{"compound": "Al0.3125Ga0.6875As0.875P0.125/InP on InP(001)", "method": "ML-HSE06 with spin–orbit coupling", "remark": "this method failed a lab check", "conduction band step from Al0.3125Ga0.6875As0.875P0.125 to InP [eV]": -0.2}